Formula & Space group & Method & Surface formation energy [J m-2] \\
\hline
(201)-oriented HfPt surface & P2$_{1}$3 & ML-r²SCAN & 1.89 \\